# A fitted model's guesses

With ML-r2SCAN+rVV10, we obtain for amorphous Ni53Ge17Zn16Si14 oxide (remark: a learned potential made the glass) a Young's modulus of 90 GPa. Calculations on Sn0.66Zn0.2Ti0.14O1.8 glass with ML-r2SCAN+rVV10 (remark: a learned potential made the glass) yield a Young's modulus of 123 GPa. Calculations on amorphous Si89Ti11 oxide with ML-r2SCAN+rVV10 (remark: a learned potential made the glass) yield a Young's modulus of 64 GPa. Calculations on Bi0.51Nb0.24Ti0.18Al0.07O1.83 glass with ML-r2SCAN+rVV10 (remark: a learned potential made the glass) yield a Young's modulus of 66 GPa. Calculations on Ni77Ti7Zr16 glass with ML-r²SCAN (remark: a learned potential made the glass; the modulus is about 15% above a fully relaxed glass's) yield a Young's modulus of 119 GPa. With ML-r2SCAN+rVV10, we obtain for HfScOxNy glass (Hf:Sc = 65:35, O:N = 66:34) (remark: a learned potential made the glass) a Young's modulus of 155 GPa. With ML-r2SCAN+rVV10, we obtain for Ge40S29Te25Zn6 glass (remark: a learned potential made the glass) a Young's modulus of 29.4 GPa. With ML-r2SCAN+rVV10, we obtain for Hf0.46Y0.31La0.17Ti0.06O1.76 glass (remark: a learned potential made the glass) a Young's modulus of 120 GPa. With ML-r2SCAN+rVV10, we obtain for Sr0.66Zn0.18Ge0.16O1.16 glass (remark: a learned potential made the glass) a Young's modulus of 59 GPa. With ML-r2SCAN+rVV10, we obtain for amorphous Si89Sr11 oxynitride with 58% N (remark: a learned potential made the glass) a Young's modulus of 148 GPa. With ML-r2SCAN+rVV10, we obtain for amorphous Ge28Sb23Se49 (remark: a learned potential made the glass) a Young's modulus of 25.0 GPa. With ML-r2SCAN+rVV10, we obtain for Co15H34Si51 glass (2.152 g/cm3) (remark: a learned potential made the glass) a Young's modulus of 94 GPa. Calculations on amorphous Ta63Al25Si12 oxide with ML-r2SCAN+rVV10 (remark: a learned potential made the glass) yield a Young's modulus of 90 GPa. With ML-r²SCAN, we obtain for Al78Cu22 glass (remark: a learned potential made the glass; the modulus is about 15% above a fully relaxed glass's) a Young's modulus of 96 GPa. Calculations on Hf61Y39 glass with ML-r²SCAN (remark: a learned potential made the glass; the modulus is about 15% above a fully relaxed glass's) yield a Young's modulus of 59 GPa. Calculations on amorphous Zn36Si36Ge15Zr13 oxide with ML-r2SCAN+rVV10 (remark: a learned potential made the glass) yield a Young's modulus of 80 GPa. With ML-r²SCAN, we obtain for Cu7Mo30N13Zr50 glass (remark: a learned potential made the glass; the modulus is about 15% above a fully relaxed glass's) a Young's modulus of 113 GPa. With ML-r2SCAN+rVV10, we obtain for GeBTaOxNy glass (Ge:B:Ta = 57:29:14, O:N = 70:30) (remark: a learned potential made the glass) a Young's modulus of 75 GPa. Calculations on Y0.7Si0.3O1.65 glass with ML-r2SCAN+rVV10 (remark: a learned potential made the glass) yield a Young's modulus of 104 GPa. With ML-r²SCAN, we obtain for B14Fe69P17 glass (remark: a learned potential made the glass; the modulus is about 15% above a fully relaxed glass's) a Young's modulus of 163 GPa. Calculations on Fe8N7Y85 glass with ML-r²SCAN (remark: a learned potential made the glass; the modulus is about 15% above a fully relaxed glass's) yield a Young's modulus of 41.4 GPa. With ML-r2SCAN+rVV10, we obtain for N0.53B0.37Si0.1 glass (2.201 g/cm3) (remark: a learned potential made the glass) a Young's modulus of 153 GPa. With ML-r2SCAN+rVV10, we obtain for Bi32Ge20Si48 glass (remark: a learned potential made the glass) a Young's modulus of 56 GPa. With ML-r2SCAN+rVV10, we obtain for Al0.69Ba0.18Nb0.13O1.54 glass (remark: a learned potential made the glass) a Young's modulus of 93 GPa. Calculations on Co0.6Ca0.4 glass with ML-r²SCAN (remark: a learned potential made the glass; the modulus is about 15% above a fully relaxed glass's) yield a Young's modulus of 44.3 GPa. Calculations on amorphous Si91Al9 oxynitride with 20% N with ML-r2SCAN+rVV10 (remark: a learned potential made the glass) yield a Young's modulus of 102 GPa. With ML-r2SCAN+rVV10, we obtain for Si–C–H glass (32 at.% Si, 55 at.% C and 13 at.% H, 2.204 g/cm3) (remark: a learned potential made the glass) a Young's modulus of 167 GPa. With ML-r2SCAN+rVV10, we obtain for amorphous Al46Ta36Pb18 oxide (remark: a learned potential made the glass) a Young's modulus of 83 GPa. With ML-r2SCAN+rVV10, we obtain for Ge36In10Se54 glass (remark: a learned potential made the glass) a Young's modulus of 29.4 GPa. With ML-r2SCAN+rVV10, we obtain for Ga0.64Li0.31Zr0.05O1.215 glass (remark: a learned potential made the glass) a Young's modulus of 101 GPa. Calculations on Zn0.31Hf0.3La0.26Zr0.13O1.56 glass with ML-r2SCAN+rVV10 (remark: a learned potential made the glass) yield a Young's modulus of 107 GPa. With ML-r2SCAN+rVV10, we obtain for HfLuOxNy glass (Hf:Lu = 75:25, O:N = 50:50) (remark: a learned potential made the glass) a Young's modulus of 152 GPa.